Rh₈Sn₅Zr₃ (P4/mmm) by ML-DFT (r2SCAN) => incompressibility 176 GPa
Hf(HPO4)2·H2O (P21/c) by ML-r2SCAN+rVV10 => incompressibility 35.2 GPa
CaGeNi (Pnma) by ML-DFT (r2SCAN) => incompressibility 76 GPa
La₂Sb₂Te₂Zr (I4/mmm) by ML-DFT (r2SCAN) => incompressibility 60 GPa